a-Ta0.7Ti0.3O2–gallium nitride interface / ML-r2SCAN with hybrid band edges (remark: a learned potential made the glass; this method failed a lab check) / electron barrier: 1.01 eV
amorphous Ga0.7Si0.3O1.41N0.16 on GaN / ML-r2SCAN with hybrid band edges (remark: a learned potential made the glass; this method failed a lab check) / electron barrier: 1.25 eV
amorphous Ca0.6Ta0.4O1.6 on SiGe / ML-r2SCAN with hybrid band edges (remark: a learned potential made the glass; this method failed a lab check) / electron barrier: 1.90 eV
a-Sm0.9Ge0.1O1.45–gallium nitride interface / ML-r2SCAN with hybrid band edges (remark: a learned potential made the glass; this method failed a lab check; 4f levels left out) / electron barrier: 1.28 eV
amorphous Hf0.9P0.1O1.95 on 4H-SiC / ML-r2SCAN with hybrid band edges (remark: a learned potential made the glass; this method failed a lab check) / electron barrier: 1.15 eV
a-Al0.5Zn0.5O0.91N0.23–4H-SiC interface / ML-r2SCAN with hybrid band edges (remark: a learned potential made the glass; this method failed a lab check) / electron barrier: -0.62 eV
a-Al0.7Ca0.3O1.35–4H-SiC interface / ML-r2SCAN with hybrid band edges (remark: a learned potential made the glass; this method failed a lab check) / electron barrier: 0.78 eV
a-P0.6Al0.4O2.1–gallium arsenide interface / ML-r2SCAN with hybrid band edges (remark: a learned potential made the glass; this method failed a lab check) / electron barrier: 3.92 eV
amorphous B0.5Ti0.5O1.5N0.17 on monolayer WS2 / ML-r2SCAN with hybrid band edges (remark: a learned potential made the glass; this method failed a lab check) / electron barrier: 0.46 eV
a-Hf2Ta2O9–indium phosphide interface / ML-r2SCAN with hybrid band edges (remark: a learned potential made the glass; this method failed a lab check) / electron barrier: 2.20 eV
a-Ga0.9Y0.1O0.91N0.39–1L tungsten diselenide interface / ML-r2SCAN with hybrid band edges (remark: a learned potential made the glass; this method failed a lab check) / electron barrier: -0.20 eV
a-Hf0.8Al0.2O1.38N0.35–gallium nitride interface / ML-r2SCAN with hybrid band edges (remark: a learned potential made the glass; this method failed a lab check) / electron barrier: 1.45 eV
a-Nd0.6Si0.4O1.7–InGaSb2 interface / ML-r2SCAN with hybrid band edges (remark: a learned potential made the glass; this method failed a lab check; 4f levels left out) / electron barrier: 3.38 eV
a-Ti0.6Ta0.4O2.2–4H-SiC interface / ML-r2SCAN with hybrid band edges (remark: a learned potential made the glass; this method failed a lab check) / electron barrier: -0.11 eV
a-Y2Be2O5–silicon interface / ML-r2SCAN with hybrid band edges (remark: a learned potential made the glass; this method failed a lab check) / electron barrier: 2.14 eV
a-Ho0.6Ga0.4O1.5–SiGe interface / ML-r2SCAN with hybrid band edges (remark: a learned potential made the glass; this method failed a lab check; 4f levels left out) / electron barrier: 1.36 eV
amorphous B1O0.33N0.78 on Ga2AsSb / ML-r2SCAN with hybrid band edges (remark: a learned potential made the glass; this method failed a lab check) / electron barrier: 3.50 eV
amorphous Ti0.6La0.4O1.54N0.17 on monolayer MoS2 / ML-r2SCAN with hybrid band edges (remark: a learned potential made the glass; this method failed a lab check) / electron barrier: 2.12 eV
a-CaO–4H-SiC interface / ML-r2SCAN with hybrid band edges (remark: a learned potential made the glass; this method failed a lab check) / electron barrier: -0.60 eV
a-Hf0.9Y0.1O1.95–silicon interface / ML-r2SCAN with hybrid band edges (remark: a learned potential made the glass; this method failed a lab check) / electron barrier: 1.55 eV
a-DyTaO4–InGaP2 interface / ML-r2SCAN with hybrid band edges (remark: a learned potential made the glass; this method failed a lab check; 4f levels left out) / electron barrier: 1.65 eV
a-Al0.8Sn0.2O1.6–1L molybdenum diselenide interface / ML-r2SCAN with hybrid band edges (remark: a learned potential made the glass; this method failed a lab check) / electron barrier: 0.29 eV
amorphous Ga0.7Al0.3O0.91N0.39 on 4H-SiC / ML-r2SCAN with hybrid band edges (remark: a learned potential made the glass; this method failed a lab check) / electron barrier: -0.82 eV
amorphous Ca2Nb2O7 on InGaAs2 / ML-r2SCAN with hybrid band edges (remark: a learned potential made the glass; this method failed a lab check) / electron barrier: 2.26 eV
a-BTmO3–gallium arsenide interface / ML-r2SCAN with hybrid band edges (remark: a learned potential made the glass; this method failed a lab check; 4f levels left out) / electron barrier: 2.83 eV
amorphous La0.8Y0.2O1.5 on Ge / ML-r2SCAN with hybrid band edges (remark: a learned potential made the glass; this method failed a lab check) / electron barrier: 2.70 eV
amorphous Er1O0.91N0.39 on GaN / ML-r2SCAN with hybrid band edges (remark: a learned potential made the glass; this method failed a lab check; 4f levels left out) / electron barrier: 0.82 eV
a-HfSrO3–silicon interface / ML-r2SCAN with hybrid band edges (remark: a learned potential made the glass; this method failed a lab check) / electron barrier: 1.47 eV
a-ScO0.91N0.39–indium arsenide interface / ML-r2SCAN with hybrid band edges (remark: a learned potential made the glass; this method failed a lab check) / electron barrier: 2.65 eV
amorphous Ga0.6Gd0.4O1.5 on GaN / ML-r2SCAN with hybrid band edges (remark: a learned potential made the glass; this method failed a lab check) / electron barrier: 0.87 eV
a-GaLuO3–gallium nitride interface / ML-r2SCAN with hybrid band edges (remark: a learned potential made the glass; this method failed a lab check) / electron barrier: 0.92 eV
amorphous La0.6Zr0.4O1.7 on monolayer WS2 / ML-r2SCAN with hybrid band edges (remark: a learned potential made the glass; this method failed a lab check) / electron barrier: 3.10 eV